# Properties predicted by machine learning for real and hypothetical materials

formula	space group	case	functional	remark	result
MgIn2BiTe3Se	Cmcm	-	ML-r2SCAN+rVV10	-	G-modulus 15 GPa
sodium titanium oxide (Na2Ti6O13)	C2/m	-	ML-r2SCAN	-	ΔEf -3.2 eV per atom
β-(Al0.75In0.25)2O3/β-Al0.25In0.25Ga1.5O3 heterojunction, coherently strained to (010)-oriented β-In0.5Ga1.5O3	-	-	an ML model of a dielectric-dependent hybrid + spin-orbit coupling	this method failed a lab check	valence band step from β-Al0.25In0.25Ga1.5O3 to β-Al1.5In0.5O3 -0.3 eV
lithium nickel aluminum fluoride (LiNiAlF6)	P-31c	temp. 300 K	ML-r2SCAN	-	κ_lat without phonon-isotope scattering 7 W/m-K
ZrLaAlON glass (21.6 at.% Zr, 15 at.% La, 5 at.% Al, 29.2 at.% O and 29.2 at.% N)	-	-	ML-r2SCAN with HSE06's shift	a learned potential made the glass; this method failed a lab check	estimated Tauc band gap 3.1 eV
NiCuZnSnSe4	I-4	-	ML-r2SCAN+rVV10	without LO-TO splitting	top zone-centre optical mode 237 cm-1
Te-S-Si glass (40 at.% S and 14 at.% Si, balance Te)	-	-	ML-r2SCAN with HSE06's shift	a learned potential made the glass; this method failed a lab check	estimated Tauc band gap 0.8 eV
yttrium platinum bromide (Y10Pt5Br)	P4/nbm	-	ML-BEEF-vdW	-	ΔEf -1.0 eV per atom
Os(0001)/NbO(110) interface	-	-	ML-r2SCAN+rVV10	this method failed a lab check	ideal work of separation (W_sep) 3.9 J m-2
sodium bismuth oxide (Na3Bi2O6)	P2	-	ML-r2SCAN	-	effective mass (holes) 7 mₑ
lithium lutetium indium arsenide (Li6Lu5In3As10)	P-1	In self-interstitial	ML-r2SCAN with HSE06 band edges	further charges may be stable	(+/0) charge transition level above the VBM 0.9 eV
RaIn2Sb2F14	P-42m	-	ML-r2SCAN	-	static εr 12
Y3SbO7	P-1	-	ML-HSE06	-	estimated band-gap energy 4.9 eV
sodium zinc phosphide (NaZnP)	P6_3/mmc	(10-16) facet	ML-r2SCAN	-	ionisation energy 3.9 eV
amorphous SiO2/HfO2 interface modified by an oxide layer of 75 at.% Be and 25 at.% Ho on a cation basis	-	-	ML-r2SCAN	a learned potential made the glass; this method failed a lab check; the HfO2 is largely crystalline	threshold voltage shift ΔVth -0.07 V
titanium thallium carbide (Ti9Tl4C6)	P-3m1	(0001) facet	ML-r2SCAN	-	E_surf 0.5 J m-2
cesium uranium oxide (Cs2U3O6)	C2/m	-	ML-r2SCAN	-	estimated band-gap energy 0.0 eV
aluminum indium molybdenum oxide (Al3In13Mo2O30)	P2_1/c	-	ML-DD-r2SCANH	-	estimated band-gap energy 3.9 eV
TiGe2 on AlAs(110)	-	-	ML-r2SCAN with HSE06 band edges	this method failed a lab check	Ec − EF at the interface 0.8 eV
Hf	P6_3/mmc	dilute-limit Se incorporation	ML-r2SCAN	-	enthalpy of dissolution of the solute from its elemental form -0.3 eV
Lu6Pd5In intermetallic	Immm	-	ML-r2SCAN	-	estimated band-gap energy 0.0 eV
K3NbO4	I-43m	K migration by the vacancy mechanism, charge: 1, path: the easiest	ML-HSE06 on a learned potential's paths	-	migration barrier Em 0.3 eV
cubic YB6(111)/antiferroelectric PbZrO3(001)	-	-	ML-r2SCAN+rVV10 with HSE06 band edges	this method failed a lab check	Ec − EF at the interface 0.5 eV
silver gold antimonide (Ag4Au4Sb)	I4/mmm	-	ML-r2SCAN+rVV10, from the Fermi surface	-	direction-averaged plasma frequency 6.0 eV